{"formula": "Dy2ZnSe4", "sg": "Pnma, No. 62", "case": "point defect Zn_Se", "xc": "ML-HSE06", "remark": "further charges may be stable; 4f levels left out", "(0/1−) level relative to the valence band maximum [eV]": 2.59}
{"formula": "CsTbZnSe3", "sg": "Cmcm, No. 63", "case": "point defect Va_Cs", "xc": "ML-DD-RSH-CAM", "remark": "further charges may be stable; 4f levels left out", "(0/1−) level relative to the valence band maximum [eV]": 0.35}
{"formula": "AgZn3GaS5", "sg": "P1, No. 1", "case": "point defect Ni_Zn", "xc": "ML-HSE06", "remark": "further charges may be stable", "(0/1−) level relative to the valence band maximum [eV]": 1.89}
{"formula": "Sr3(BO3)P", "sg": "P63/mmc, No. 194", "case": "point defect O_P", "xc": "ML-DD-RSH-CAM", "remark": "further charges may be stable", "(0/1−) level relative to the valence band maximum [eV]": 2.95}
{"formula": "HfGe2O6", "sg": "C2/c, No. 15", "case": "point defect Ta_Hf", "xc": "ML-r2SCAN with HSE06 band edges", "remark": "further charges may be stable", "(0/1−) level relative to the valence band maximum [eV]": 5.04}
{"formula": "Sr3Al3Ge2SbO14", "sg": "P321, No. 150", "case": "point defect Co_Al", "xc": "ML-r2SCAN with HSE06 band edges", "remark": "further charges may be stable", "(0/1−) level relative to the valence band maximum [eV]": 3.43}
{"formula": "BaSrAg2Te2F2", "sg": "P4mm, No. 99", "case": "point defect Mg_Ag", "xc": "ML-HSE06", "remark": "further charges may be stable", "(0/1−) level relative to the valence band maximum [eV]": 2.36}
{"formula": "FrCdCl3", "sg": "Pnma, No. 62", "case": "point defect Cl_i", "xc": "ML-r2SCAN+rVV10 with HSE06 band edges", "remark": "further charges may be stable", "(0/1−) level relative to the valence band maximum [eV]": 2.10}